Surrogate-model predictions

We ran ML-r²SCAN+rVV10 on Pbam Bi2Al4O9(001) covered by Fm-3m holmium monosulfide (100) (remark: this method failed a lab check: work of separation) and found that its ideal work of separation is 1.1 J/m². When P6/mmm zirconium diboride (10-11) covered by P6_3/mmc Ti2AlN(0001) is calculated with ML-r²SCAN+rVV10, the ideal work of separation is 4.1 J/m². We ran ML-r²SCAN+rVV10 on P21/m Ir4Si5(10-1) on R-3 BaSnF6(11-20) (remark: this method failed a lab check: work of separation) and found that its ideal work of separation is 0.5 J/m². When Pm-3m SrMg(100) covered by Imma BaAg2(011) is calculated with ML-r²SCAN+rVV10, the ideal work of separation is 1.2 J/m². We ran ML-r²SCAN+rVV10 on P6_3/mmc scandium oxysulfide (0001) covered by R-3m LiRhO2(0001) and found that its ideal work of separation is 0.8 J/m². When Pm-3m PrMg(110) covered by R-3m PtCoO2(01-12) is calculated with ML-r²SCAN+rVV10, the ideal work of separation is 3.3 J/m². When P63/mmc Dy(10-10) on Cmcm CaTi2O4(021) is calculated with ML-r²SCAN+rVV10, the ideal work of separation is 3.1 J/m². We ran ML-r²SCAN+rVV10 on R-3 antimony triiodide (0001) covered by I4_1/amd calcium chromate (100) and found that its ideal work of separation is 0.3 J/m². When Pm-3n tungsten(100) covered by Fd-3m MgCu2(100) is calculated with ML-r²SCAN+rVV10, the ideal work of separation is 4.4 J/m². When Pm-3m AuZn(100) covered by P4/mmm TiAlN2(001) [rock salt (100)] is calculated with ML-r²SCAN+rVV10, the ideal work of separation is 1.9 J/m². We ran ML-r²SCAN+rVV10 on I4/mcm dimolybdenum boride (101) covered by C2/m tantalum ditelluride (20-1) and found that its ideal work of separation is 1.7 J/m². When P63/mcm Ti5Si3(10-10) on Pm-3m HoTl(110) is calculated with ML-r²SCAN+rVV10, the ideal work of separation is 3 J/m². We ran ML-r²SCAN+rVV10 on I41/a CaMoO4(112) on P2/c LuTaO4(010) and found that its ideal work of separation is 1.1 J/m². We ran ML-r²SCAN+rVV10 on P4_132 Mo3Al2C(110) covered by P6_3/mmc rhodium monotelluride (10-11) and found that its ideal work of separation is 3.3 J/m². When F-43m boron nitride (100) covered by I4mm BST50(110) [perovskite (100)] is calculated with ML-r²SCAN+rVV10, the ideal work of separation is 3 J/m². We ran ML-r²SCAN+rVV10 on P4_2/mnm magnesium fluoride (101) covered by Pm-3m HoTl(111) (remark: this method failed a lab check: work of separation) and found that its ideal work of separation is 1 J/m². We ran ML-r²SCAN+rVV10 on P6_3/mmc Al5C3N(0001) covered by Pm-3m ScPd3(111) (remark: this method failed a lab check: work of separation) and found that its ideal work of separation is 1.9 J/m². We ran ML-r²SCAN+rVV10 on Im-3m potassium(111) covered by P6_3/mmc Ti2InN(0001) and found that its ideal work of separation is 1.1 J/m². We ran ML-r²SCAN+rVV10 on P63/mmc CuScO2(11-20) on I-42d CuGaS2(101) and found that its ideal work of separation is 1.1 J/m². When R-3m Ge4As2Te7(0001) covered by P6_3/mmc niobium gallium carbide (0001) is calculated with ML-r²SCAN+rVV10 (remark: this method failed a lab check: work of separation), the ideal work of separation is 2.3 J/m². When Fm-3m K2O(111) on I-42d CuPN2(100) is calculated with ML-r²SCAN+rVV10, the ideal work of separation is 1.6 J/m². We ran ML-r²SCAN+rVV10 on Fm-3m niobium nitride (100) covered by P6/mmm zirconium diboride (0001) and found that its ideal work of separation is 3.5 J/m². When I4/mcm pentamolybdenum trisilicide (110) covered by P6_3/mmc neodymium(0001) is calculated with ML-r²SCAN+rVV10, the ideal work of separation is 3.2 J/m². We ran ML-r²SCAN+rVV10 on Fm-3m InTe(100) on P-3m1 Mg3Sb2(10-11) (remark: this method failed a lab check: work of separation) and found that its ideal work of separation is 0.5 J/m². We ran ML-r²SCAN+rVV10 on I-4 trinickel phosphide (100) covered by Cmcm nickel monoboride (010) and found that its ideal work of separation is 3.3 J/m². When P6_3/mmc cadmium(10-10) covered by P6_3/mmc strontium(10-11) is calculated with ML-r²SCAN+rVV10, the ideal work of separation is 1.5 J/m². We ran ML-r²SCAN+rVV10 on Fm-3m sodium chloride (100) covered by I4/mmm Ba2ZrS4(001) and found that its ideal work of separation is 0.3 J/m². When R-3m Bi(01-12) on Pnma GeSe(100) is calculated with ML-r²SCAN+rVV10 (remark: this method failed a lab check: work of separation), the ideal work of separation is 0.4 J/m². When P6_3/mmc gallium(II) sulfide (0001) covered by Im-3m molybdenum(100) is calculated with ML-r²SCAN+rVV10 (remark: this method failed a lab check: work of separation), the ideal work of separation is 1.7 J/m². When Fm-3m titanium nitride (100) covered by Pm-3m MgPd(100) is calculated with ML-r²SCAN+rVV10, the ideal work of separation is 1.9 J/m². We ran ML-r²SCAN+rVV10 on Ama2 Sr2GeSe4(100) covered by Fd-3m ZrMo2(110) (remark: this method failed a lab check: work of separation) and found that its ideal work of separation is 2.3 J/m². We ran ML-r²SCAN+rVV10 on Im-3m Nb(100) on Pm-3m MgPd(110) and found that its ideal work of separation is 2.9 J/m².